Machine-learning estimates, not calculations

cubic CaF2 in Fm-3m, nearest-neighbor Cl_F–N_F pair; surrogate HSE06 hybrid DFT (remark: shallow levels aren't counted); (+/0) defect level above the top of the valence band: 3.27 eV
beta-Si3N4 in P63/m, Ga on Si's site next to interstitial Na; ML-predicted HSE06 hybrid DFT (remark: shallow levels aren't counted); (0/2−) defect level above the top of the valence band: 5.25 eV
α-Al2O3 in R-3c, C on Al's site next to interstitial Li; estimated HSE06 hybrid DFT (remark: shallow levels aren't counted); (3+/2+) defect level above the top of the valence band: 0.16 eV
wurtzite BeO, nearest-neighbor Ta_Be–Fe_i pair; ML-predicted HSE06 hybrid DFT (remark: shallow levels aren't counted); (+/0) defect level above the top of the valence band: 6.91 eV
orthorhombic HfO2 in Pca21, nearest-neighbor Cu_Hf–Ta_Hf pair; surrogate HSE06 hybrid DFT (remark: shallow levels aren't counted); (2−/3−) defect level above the top of the valence band: 5.22 eV
sinoite (Si2N2O), nearest-neighbor O_N–Na_i pair; ML-HSE06 hybrid DFT (remark: shallow levels aren't counted); (2+/0) defect level above the top of the valence band: 3.04 eV
monoclinic ZrO2, nearest-neighbor In_Zr–Cu_i pair; ML-estimated HSE06 hybrid DFT (remark: shallow levels aren't counted); (+/0) defect level above the top of the valence band: 2.67 eV
4H-SiC, nearest-neighbor Mn_Si–F_i pair; ML-estimated HSE06 hybrid DFT (remark: shallow levels aren't counted); (+/0) defect level above the top of the valence band: 0.8 eV
hexagonal La2O3, nearest-neighbor S_O–Si_La pair; ML-predicted HSE06 hybrid DFT (remark: shallow levels aren't counted); (3+/+) defect level above the top of the valence band: 1.97 eV
MgO in Fm-3m, B on Mg's site next to C on Mg's site; ML-HSE06 hybrid DFT (remark: shallow levels aren't counted); (2−/3−) defect level above the top of the valence band: 6.11 eV
h-BN in P63/mmc, N on B's site next to Ni on B's site; ML-predicted HSE06 hybrid DFT (remark: shallow levels aren't counted); (+/0) defect level above the top of the valence band: 1.48 eV
wurtzite AlN, nearest-neighbor Be_Al–N_i pair; surrogate HSE06 hybrid DFT (remark: shallow levels aren't counted); (+/0) defect level above the top of the valence band: 1.36 eV
anatase (TiO2), nearest-neighbor Ag_Ti–In_Ti pair; ML-HSE06 hybrid DFT (remark: shallow levels aren't counted); (2+/+) defect level above the top of the valence band: 0.59 eV
beta-Ga2O3, nearest-neighbor In_Ga–La_Ga pair; estimated HSE06 hybrid DFT (remark: shallow levels aren't counted); (+/0) defect level above the top of the valence band: 0.57 eV
bixbyite In2O3 in Ia-3, Ag on In's site next to interstitial Cu; ML-HSE06 hybrid DFT (remark: shallow levels aren't counted); (2+/+) defect level above the top of the valence band: 0.12 eV
HfZrO4 in Pc, Ti on Hf's site next to interstitial Li, an ordered alloy; ML-estimated HSE06 hybrid DFT (remark: shallow levels aren't counted); (2+/+) defect level above the top of the valence band: 0.48 eV